Machine-learning estimates for real and hypothetical materials

ML-r2SCAN+rVV10 run on Ti25Te75 glass (remark: a learned potential made the glass) finished: density ρ = 5.30 g cm⁻³
ML-r2SCAN+rVV10 run on In13Sn10Se77 glass (remark: a learned potential made the glass) finished: density ρ = 4.95 g cm⁻³
ML-r2SCAN+rVV10 run on amorphous Ga65In19Zn16 oxide (remark: a learned potential made the glass) finished: density ρ = 5.62 g cm⁻³
ML-r2SCAN+rVV10 run on amorphous Al55Si28Ta17 oxide (remark: a learned potential made the glass) finished: density ρ = 3.89 g cm⁻³
ML-r2SCAN+rVV10 run on amorphous Si58In42 oxynitride with 40% N (remark: a learned potential made the glass) finished: density ρ = 4.56 g cm⁻³
ML-r2SCAN+rVV10 run on amorphous Te80Bi14Si6 oxide (remark: a learned potential made the glass) finished: density ρ = 5.88 g cm⁻³
ML-r2SCAN+rVV10 run on 36.8Al2O3-39.7HfO2-10.3La2O3-13.2ZnO glass (mol%) (remark: a learned potential made the glass) finished: density ρ = 5.86 g cm⁻³
ML-r2SCAN+rVV10 run on As25Sn43Se26Te6 glass (remark: a learned potential made the glass) finished: density ρ = 5.58 g cm⁻³
ML-r2SCAN meta-GGA run on amorphous Zr85B10Nb5 (remark: a learned potential made the glass) finished: density ρ = 6.48 g cm⁻³
ML-r2SCAN+rVV10 run on 40.9La2O3-48.5BaO-10.6Ta2O5 glass (mol%) (remark: a learned potential made the glass) finished: density ρ = 6.20 g cm⁻³
ML-r2SCAN+rVV10 run on amorphous Si55Hf45 oxynitride with 37% N (remark: a learned potential made the glass) finished: density ρ = 5.99 g cm⁻³
ML-r2SCAN+rVV10 run on amorphous Ti47Fe38Al15 oxide (remark: a learned potential made the glass) finished: density ρ = 4.22 g cm⁻³
ML-r2SCAN+rVV10 run on amorphous Ge29As6Se38Te27 (remark: a learned potential made the glass) finished: density ρ = 4.74 g cm⁻³
ML-r2SCAN+rVV10 run on amorphous Ta45Se55 (remark: a learned potential made the glass) finished: density ρ = 9.43 g cm⁻³
ML-r2SCAN meta-GGA run on glassy Ni87B9Al4 (remark: a learned potential made the glass) finished: density ρ = 8.53 g cm⁻³
ML-r2SCAN+rVV10 run on In19Sb32Se45Zr4 glass (remark: a learned potential made the glass) finished: density ρ = 5.61 g cm⁻³
ML-r2SCAN+rVV10 run on amorphous Nb58Hf42 oxide (remark: a learned potential made the glass) finished: density ρ = 6.15 g cm⁻³
ML-r2SCAN meta-GGA run on glassy Zr60Co40 (remark: a learned potential made the glass) finished: density ρ = 7.33 g cm⁻³
ML-r2SCAN+rVV10 run on Ge31Te45Se24 glass (remark: a learned potential made the glass) finished: density ρ = 5.00 g cm⁻³
ML-r2SCAN+rVV10 run on amorphous As71Al19B10 oxynitride with 47% N (remark: a learned potential made the glass) finished: density ρ = 4.13 g cm⁻³
ML-r2SCAN+rVV10 run on amorphous S47In19Se34 (remark: a learned potential made the glass) finished: density ρ = 3.93 g cm⁻³
ML-r2SCAN+rVV10 run on 43.4Al2O3-45HfO2-11.6Ta2O5 glass (mol%) (remark: a learned potential made the glass) finished: density ρ = 6.27 g cm⁻³
ML-r2SCAN+rVV10 run on 50.4Al2O3-37.6SiO2-12GeO2 glass (mol%) (remark: a learned potential made the glass) finished: density ρ = 3.07 g cm⁻³
ML-r2SCAN+rVV10 run on amorphous Si65Al24Sr11 oxynitride with 33% N (remark: a learned potential made the glass) finished: density ρ = 2.98 g cm⁻³